Calculated results with some random noise added

| Formula | Symmetry | System | Functional | Remark | Result |
|---|---|---|---|---|---|
| gallium mononitride | - | nitrogen vacancy next to sulfur incorporated on the nitrogen sublattice | approximate HSE06 | S_N–v_N(+4) may not be converged; at or just beyond a band edge in HSE06 | transition level above valence band (+4/+2) 0.09 eV |
| monoclinic hafnium dioxide | - | barium incorporated on the hafnium sublattice next to aluminum incorporated on the hafnium sublattice | approximate HSE06 | the host may rearrange around Al_Hf–Ba_Hf(0); the host may rearrange around Ba_Hf(0) | binding energy (positive if they attract) (Al_Hf(0) + Ba_Hf(0) → Al_Hf–Ba_Hf(0)) 2.44 eV |
| 4H-carborundum | - | carbon interstitial next to aluminum incorporated on the silicon sublattice | approximate HSE06 | - | transition level above valence band (+3/+1) -0.03 eV |
| diamond cubic Si | Fd-3m | C on Si's site next to P on Si's site | approximate HSE06 | - | transition level above valence band (+1/0) 0.43 eV |